Estimates, from a fitted model

For each compound: ML-estimated bandgap [eV]; ML-estimated Debye temperature [K]
Ca2CdP0.4As1.6 is 1.43 294
Li2Si0.95Ge0.05BeS4 is 4.17 442
Ba0.45Mg0.55Si2 is 0.80 383
Zn0.95Mg0.05S (#186) is 3.68 342
BiI0.2Br0.8 (#12) is 0.24 108
S3ZnZr (#62) is 2.03 294
MnW2S2N2 is 1.37 309
Na2Li6TlSbTe6 is 1.13 178
RbIrSeS (#166) is 1.44 241
Tb(CuO)3 is 2.21 294
Rb0.98Cs0.02BiS2 is 1.33 203
RbY(ZrO3)2 is 5.02 523
Ho0.99Yb0.01FeSb2O8 is 2.51 480
YCuSSe0.95Te0.05 is 2.02 263
AgLi2PO4 (#31) is 4.23 408
Rb3ErTe2O7 is 3.93 232
La4EuSb0.4As0.6S9 is 1.78 268
Cu3Se0.2As0.8S4 is 1.25 325
Rb3LuSc2O6 is 5.13 402
MgGe0.9Si0.1As2 is 1.54 300
Pr0.2Y0.8CoO3 is 1.29 545
Na9Sc3TaAgS12 is 2.46 307
Cu(OHfS)2 (P-1) is 1.80 307
Mn5C6S6 is 2.44 338
Y0.998Dy0.002PO4 (I41/amd) is 8.57 568
RbIn2PSe2 is 1.81 187
Ta1.7Nb0.3MnO6 is 2.78 432
PtCl0.15Br2.85 is 1.04 130
Ba3MgGa6Si3Se19 is 2.87 222
SrFe2TeSe2 (Pmmn) is 0.29 198
Sr3Ca2GeIr3O13 is 0.58 367
Bi0.59Sb1.41Te3 is 0.16 165